Estimates, from a fitted model

Columns: ML-estimated E_g [electronvolts]; ML-estimated Young's modulus [GPa]; ML-estimated bulk modulus K [GPa]; ML-estimated heat of formation [eV/atom]; ML-estimated mean atomic volume [Å³]
Na2GeSnS4: 2.42 34.9 28.3 -0.85 24
V₂CaN₄: 1.22 154 111 -0.99 12.4
SrGa2SnS6: 2.71 52 39.6 -1.13 24
Lu2S2.9Se0.1: 3.01 88 75 -2.28 24
MnBi₂S₄: 0.82 43.4 36.6 -0.54 24
Al₂Ba₃Sb₄: 0.93 49.8 34.2 -0.92 35
Zr₇Sb₉Pt₆Rh: 0.61 140 135 -0.95 21
Sn₂CsI₅: 2.41 17.6 12.0 -0.82 42